Estimates from a network trained on simulations for materials that may not exist.

Calculations on amorphous Zn46Se36Al18 oxide with ML-r2SCAN+rVV10 (remark: a learned potential made the glass) yield a density ρ of 4.58 g/cc. Calculations on a tetragonal SrHCl(001)/cubic BaO(100) junction with ML-r2SCAN+rVV10 with HSE06 band edges yield a valence band offset Ev(SrHCl) − Ev(BaO) of -2.97 eV.